These calculated values have been blurred a little, so none is exact

Formula; Space group; System; Theory; Remark; Result
Si; Fd-3m; He migration by the interstitial mechanism, diamond-cubic, charge 0; approximate r2SCAN meta-GGA; -; migration barrier in all three dimensions 1.01 eV
ferroelectric orthorhombic HfO2; -; H(i)-Mg(Hf) associate; approximate HSE06 hybrid DFT; the host may rearrange around Mg_Hf–H_i(+1); E(1+/1-) - E_VBM 1.14 eV
rhombohedral perovskite LaAlO3; -; point defect Ca(La); approximate HSE06 hybrid DFT; -; E(1+/0) - E_VBM 0.39 eV
4H-SiC; No. 186; P(Si)-O(C) associate; approximate HSE06 hybrid DFT; -; E(2+/1+) - E_VBM 0.68 eV